ML-r2SCAN with HSE06 band edges gives the CaMg2/diamond (110) metal-semiconductor junction (remark: this method failed a lab check) a Schottky barrier to the conduction band of 4.1 eV.

ML-HSE06 predicts that GaMgLiSi3AsSe in R-3m has an estimated electronic band gap of 1.0 eV.

ML-r²SCAN gives Re3Mn in contact with ZrO2, with 4.5 O/nm² at the interface (remark: a learned potential made the glass; this method failed a lab check) an eWF of 4.5 eV.

ML-r2SCAN+rVV10 gives a (100)-oriented In6Cu3TlGeTe13 surface in P4mm a surface energy γ of 0.4 J/m^2.

ML-HSE06+SOC predicts that the InAs1−xPx (x = 0.375)/AlSb heterojunction on GaSb(001) (remark: this method failed a lab check) has a valence band offset (InAs0.625P0.375 relative to AlSb) of -0.3 eV.

ML-r²SCAN predicts that Ce2Y3Fe2SnB9 in Pbam has an estimated electronic band gap of 0.0 eV.

ML-r²SCAN predicts that La4RhGa3 in P4/m has a ħω_p of 2.4 eV.

ML-r2SCAN with HSE06's shift gives melt-quenched amorphous SiO2-ZrO2-Na2O (32.2 mol% ZrO2 and 11.1 mol% Na2O, balance SiO2) (remark: a learned potential made the glass; this method failed a lab check) an estimated Tauc-plot optical bandgap of 5.8 eV.

ML-r2SCAN, quasi-harmonic to first order gives CuNiZrSi2 in I-4m2 a mean linear thermal expansion coefficient at room temperature from r2SCAN of 9 ppm/K.

ML-r²SCAN predicts that TiHf2N in P6_3/mmc has an intrinsic resistivity at 300 K of 50 μΩ·cm.

ML-r2SCAN+rVV10 gives the tetragonal CuAlS2 (110)/cubic OsSi (110) interface (remark: this method failed a lab check) a W_sep of 1.5 J/m^2.

ML-r²SCAN gives ZnPdBa4 in C2/c a formation energy of -0.2 eV per atom.